| formula | space group | functional | lattice contribution to the permittivity ε$_{latt}$ |
|---|---|---|---|
| Mn2CoSiO5 | C2/m | ML-r2SCAN+U and HSE06 | 6.8 |